Properties predicted by machine learning for materials that may not exist:

Ca3MgO4 (C2/c) / ML-HSEsol / density: 3.44 g/cm³